A fitted model's guesses for materials that may not exist (not first-principles results):

When a-Sr<sub>0.54</sub>Ti<sub>0.26</sub>Zr<sub>0.2</sub>O<sub>1.46</sub> is calculated with ML-r2SCAN+rVV10 (remark: a learned potential made the glass), the dens. is 4.44 g/cm3.
We ran ML-r2SCAN+rVV10 with HSE06 band edges on a monoclinic HfS<sub>3</sub>(001)/pyrochlore-type La<sub>2</sub>Zr<sub>2</sub>O<sub>7</sub>(110) junction and found that its E<sub>v</sub>(HfS<sub>3</sub>) - E<sub>v</sub>(La<sub>2</sub>Zr<sub>2</sub>O<sub>7</sub>) is -0.12 eV.